Estimates for ideal, clean interfaces

Compound	Functional	Remark	Work of separation [J/m²]
CsCl-type NdHg(100) on B2 TiTc(111)	surrogate r2SCAN+rVV10	-	3.7
lead(111) coating on Si-terminated pentamolybdenum trisilicide (110) (W5Si3 type)	surrogate r2SCAN+rVV10	this method has passed no lab check, and failed one on pairs that react	1.2
orthorhombic tin sesquisulfide (001) on cubic barium fluoride (111)	surrogate r2SCAN+rVV10	-	0.3
hexagonal titanium diboride (10-12) on tetragonal CoPt(001)	surrogate r2SCAN+rVV10	-	4.6
trigonal GST(0001) on hexagonal tungsten diselenide (0001)	surrogate r2SCAN+rVV10	-	0.3
fcc palladium(111) on tetragonal dicobalt boride (211)	surrogate r2SCAN+rVV10	-	4.5
tetragonal Hf3Te2(001) on orthorhombic dicalcium silicide (001)	surrogate r2SCAN+rVV10	this method failed a lab check: work of separation	0.7
body-centered tetragonal indium(001) on L12 trinickel silicide (110)	surrogate r2SCAN+rVV10	-	3.2
cubic vanadium nitride (100) on L21 Co2FeAl(111)	surrogate r2SCAN+rVV10	-	3.5
cubic gallium arsenide (111)B on orthorhombic osmium diphosphide (010)	surrogate r2SCAN+rVV10	-	1.5
tetragonal MnGa(001) on monoclinic Gd3BiO3(100)	surrogate r2SCAN+rVV10	this method failed a lab check: work of separation	2.2
Im-3m W(100) on I4/m Ti5Se4(100)	surrogate r2SCAN+rVV10	-	2.8